W3TiN4 [Pm-3m], (100) surface by ML-RPBE -> RPBE adsorption energy of H -0.4 eV
NbPtSi on InGaAs2(110) by ML-r2SCAN -> interfacial energy 1.2 J/m²